Neural-network predictions.

When ZrCu5 on diamond(110) is calculated with ML-r²SCAN with HSE06 band edges (remark: this method failed a lab check), the n-type Schottky barrier is 4.27 eV.